Q: What does ML-r2SCAN give for N in Ta at 900 K?
A: The ΔG_seg (bulk → GB) is -1.2 eV.

Q: What does ML-r2SCAN give for Tl dissolved in Co (hcp) at 500 K?
A: The ΔG_seg (bulk → GB) is -0.8 eV.

Task: estimate the ML-r2SCAN result for antimony in tantalum at 800 K.
Answer: ΔG_seg (bulk → GB) -0.7 eV

Q: What does ML-r2SCAN give for osmium in nickel at 550 K?
A: The ΔG_seg (bulk → GB) is -0.2 eV.

Task: estimate the ML-r2SCAN result for magnesium in copper at 600 K.
Answer: ΔG_seg (bulk → GB) -0.5 eV

Q: What does ML-r2SCAN give for Pd in Al at 600 K?
A: The ΔG_seg (bulk → GB) is -0.4 eV.

Task: estimate the ML-r2SCAN result for zirconium in silver at 600 K.
Answer: ΔG_seg (bulk → GB) -0.1 eV

Q: What does ML-r2SCAN give for Sb in Ag at 750 K?
A: The ΔG_seg (bulk → GB) is -0.2 eV.

Q: What does ML-r2SCAN give for bismuth in molybdenum at 600 K?
A: The ΔG_seg (bulk → GB) is -1.6 eV.

Task: estimate the ML-r2SCAN result for sulfur in aluminum at 500 K.
Answer: ΔG_seg (bulk → GB) -1.1 eV

Q: What does ML-r2SCAN give for lanthanum in cobalt at 500 K?
A: The ΔG_seg (bulk → GB) is -2.0 eV.

Q: What does ML-r2SCAN give for tantalum in palladium at 850 K?
A: The ΔG_seg (bulk → GB) is 0.0 eV.

Task: estimate the ML-r2SCAN result for lithium in copper at 850 K.
Answer: ΔG_seg (bulk → GB) -0.2 eV

Q: What does ML-r2SCAN give for iodine in platinum at 900 K?
A: The ΔG_seg (bulk → GB) is -1.0 eV.

Q: What does ML-r2SCAN give for hafnium in silver at 550 K?
A: The ΔG_seg (bulk → GB) is -0.1 eV.

Task: estimate the ML-r2SCAN result for Ba in Ta at 550 K.
Answer: ΔG_seg (bulk → GB) -1.7 eV

Task: estimate the ML-r2SCAN result for potassium in iridium at 550 K.
Answer: ΔG_seg (bulk → GB) -2.1 eV

Q: What does ML-r2SCAN give for magnesium in cobalt at 550 K?
A: The ΔG_seg (bulk → GB) is -0.5 eV.

Task: estimate the ML-r2SCAN result for phosphorus in platinum at 550 K.
Answer: ΔG_seg (bulk → GB) -1.4 eV

Q: What does ML-r2SCAN give for selenium in nickel at 700 K?
A: The ΔG_seg (bulk → GB) is -0.9 eV.

Q: What does ML-r2SCAN give for bromine in aluminum at 800 K?
A: The ΔG_seg (bulk → GB) is -1.6 eV.

Q: What does ML-r2SCAN give for H in Al at 550 K?
A: The ΔG_seg (bulk → GB) is -0.2 eV.

Task: estimate the ML-r2SCAN result for I in Cu at 450 K.
Answer: ΔG_seg (bulk → GB) -1.3 eV

Q: What does ML-r2SCAN give for nitrogen in aluminum at 900 K?
A: The ΔG_seg (bulk → GB) is -0.3 eV.

Task: estimate the ML-r2SCAN result for Li in Ru at 900 K.
Answer: ΔG_seg (bulk → GB) -0.5 eV

Task: estimate the ML-r2SCAN result for zirconium in ruthenium at 600 K.
Answer: ΔG_seg (bulk → GB) -0.6 eV

Task: estimate the ML-r2SCAN result for tin in tantalum at 750 K.
Answer: ΔG_seg (bulk → GB) -0.4 eV

Task: estimate the ML-r2SCAN result for potassium in tantalum at 400 K.
Answer: ΔG_seg (bulk → GB) -1.8 eV

Task: estimate the ML-r2SCAN result for N dissolved in Co (hcp) at 650 K.
Answer: ΔG_seg (bulk → GB) -0.5 eV

Q: What does ML-r2SCAN give for hydrogen in tantalum at 650 K?
A: The ΔG_seg (bulk → GB) is -0.6 eV.

Q: What does ML-r2SCAN give for arsenic in nickel at 600 K?
A: The ΔG_seg (bulk → GB) is -0.6 eV.

Q: What does ML-r2SCAN give for bismuth in copper at 650 K?
A: The ΔG_seg (bulk → GB) is -1.0 eV.